formula, space group, system, functional, remark, (0/1+) CTL above the VBM [eV]
gallium sesquioxide, #167, Oᵢ center, ML-DFT (r2SCAN), further charges may be stable, 1.31
Ag2GeO3, P212121, Sb on Ge's site, ML-r²SCAN with HSE06 band edges, further charges may be stable, 1.13
NaAg₃HfS₄, #82, Br(S) center, ML-r²SCAN with HSE06 band edges, further charges may be stable, 2.07
BaZnGaF7, P21/c, Al on Zn's site, ML-r²SCAN with HSE06 band edges, further charges may be stable, 6.31
Fe₂Pt₃O₈, #198, Pt(Fe) center, ML-hybrid DFT (HSE06), further charges may be stable, 0.76
6H-Ba₄Ta₂O₉, #176, Mo(Ta) center, ML-DD-RSH-CAM, further charges may be stable, 4.11
Ba₄As₆O₁₉, #2, F(O) center, ML-r²SCAN with HSE06 band edges, further charges may be stable, 3.20
RbDyS2, R-3m, Zr on Dy's site, ML-r²SCAN+rVV10 with HSE06 band edges, further charges may be stable; 4f levels left out, 2.55
Lu2C2O7, C2/m, interstitial O, ML-hybrid DFT (HSE06), further charges may be stable, 0.93
divanadium pentoxide, #63, Se(O) center, ML-hybrid DFT (HSE06), further charges may be stable, 2.24
double perovskite Sr₂InNbO₆, #14, Nb(In) center, ML-hybrid DFT (HSE06), further charges may be stable, 4.27
Sr3Ti2O7, P4/mmm, Y on Sr's site, ML-DD-RSH-CAM, further charges may be stable, 4.29
Na₃RuO₄, #12, Ag(Na) center, ML-hybrid DFT (HSE06), further charges may be stable, 0.94
carborundum, #160, F(C) center, ML-hybrid DFT (HSE06), further charges may be stable, 2.61
Cu2CdSiTeSe3, Cm, Mg on Cu's site, ML-hybrid DFT (HSE06), further charges may be stable, 1.34
Ag₃NbS₄, #215, F(S) center, ML-r²SCAN+rVV10 with HSE06 band edges, further charges may be stable, 1.38
ordered Si₀.₂₅Ge₀.₇₅O₂, #71, Vac(Ge) center, ML-r²SCAN with HSE06 band edges, further charges may be stable, 1.02
K3Ag3As2, R-3m, Sr on Ag's site, ML-DD-RSH-CAM, further charges may be stable, 1.66
LaY₂W₂N₇, #36, Hᵢ center, ML-DD-RSH-CAM, further charges may be stable, 2.15
Ag2Mo2O7, P-1, interstitial O, ML-r²SCAN with HSE06 band edges, further charges may be stable, 0.69
Ga₂GeSe, #122, Se(Ga) center, ML-r²SCAN+rVV10 with HSE06 band edges, further charges may be stable, 0.13
Li₃Sc₃ZrS₈, #166, Li(Sc) center, ML-hybrid DFT (HSE06), further charges may be stable, 0.27
BaSnS3, Pnma, interstitial H, ML-DD-RSH-CAM, further charges may be stable, 1.91
zinc indate, #227, F(O) center, ML-r²SCAN with HSE06 band edges, further charges may be stable, 2.91